Machine-learning estimates, not calculations

## C15 NdMg2(111) with a C15 YRh2(110) overlayer
ML-estimated r2SCAN+rVV10 results
work of separation (WoS): 3.2 J m⁻²

## hexagonal Nd2O3(0001) with a trigonal CuScS2(11-20) overlayer
ML-estimated r2SCAN+rVV10 results
work of separation (WoS): 1.13 J m⁻²